Estimated by a model fitted to DFT

At the ML-predicted DFT-HSE06 level, the Ti-Zn pair (Ti_Zn–Zn_Te) in ZnTe (remark: shallow levels aren't counted) shows a transition level ε(+1/0) measured from the VBM of 1.65 eV.

At the ML-estimated DFT-HSE06 level, Be on Si's site next to Br on O's site in α-quartz SiO2 [P3221] (remark: shallow levels aren't counted) shows a transition level ε(0/-1) measured from the VBM of 2.2 eV.

At the ML-estimated DFT-HSE06 level, the C-F pair (C_O–F_O) in rutile GeO2 (remark: shallow levels aren't counted) shows a transition level ε(+3/+1) measured from the VBM of 1.49 eV.

At the ML-predicted DFT-HSE06 level, Ca on Al's site next to Re on Al's site in wurtzite AlN [P63mc] (remark: shallow levels aren't counted) shows a transition level ε(+2/+1) measured from the VBM of 0.93 eV.